Surrogate-model predictions

1. A-type lanthana, boron-for-lanthanum substitution complexed with a lanthanum vacancy: estimated DFT-HSE06 association energy for (B_La-V_La)× formed from B_La× + V_La× (energy cost of separating the pair) 0.68 eV
2. wurtzite gallium(III) nitride (P63mc), zirconium-for-gallium substitution complexed with a gallium interstitial: surrogate DFT-HSE06 (remark: shallow levels aren't counted) donor level (+/0) above E_v 2.83 eV
3. GeO2 (P3121), S migration by the interstitial mechanism, α-quartz, charge -2: surrogate DFT-HSE06 migration barrier 0.49 eV
4. sinoite (disilicon dinitride oxide), scandium-for-silicon substitution complexed with a titanium-for-silicon substitution: ML-DFT-HSE06 association energy for (Sc_Si-Ti_Si)′′ formed from Sc_Si′ + Ti_Si′ (energy cost of separating the pair) -0.59 eV
5. monoclinic HfO2 (P21/c), Cd on Hf's site next to Sc on Hf's site: surrogate DFT-HSE06 (remark: shallow levels aren't counted) acceptor level (0/-) below E_c 4.83 eV
6. bixbyite yttria, niobium-for-yttrium substitution complexed with an oxygen interstitial: ML-estimated DFT-HSE06 (remark: shallow levels aren't counted) transition level (2+/0) above E_v 1.44 eV
7. IGZO (P2/m), beryllium-for-gallium substitution complexed with a zirconium-for-indium substitution, ordered alloy: ML-predicted DFT-HSE06 (remark: shallow levels aren't counted) double donor level (2+/+) above E_v 0.02 eV
8. wurtzite beryllia (P63mc), oxygen-vacancy-assisted migration of oxygen-site fluorine, q=+1: ML-DFT-r2SCAN migration barrier 4.63 eV
9. Ge (Fd-3m), Ta migration by the interstitial mechanism, diamond-cubic, charge +3: ML-DFT-r2SCAN migration barrier 1.39 eV
10. diamond-cubic silicon (Fd-3m), bromine interstitial migration, q=-1: ML-predicted DFT-r2SCAN migration barrier 1.17 eV
11. 4H-SiC (P63mc), Ti on C's site next to Zn on Si's site: ML-estimated DFT-HSE06 association energy for neutral pair from neutral constituents (energy cost of separating the pair) 2.96 eV
12. cubic indium(III) phosphide (F-43m), sodium-for-indium substitution complexed with a tin-for-indium substitution: surrogate DFT-HSE06 association energy for E_F at the VBM (energy cost of separating the pair) 0.25 eV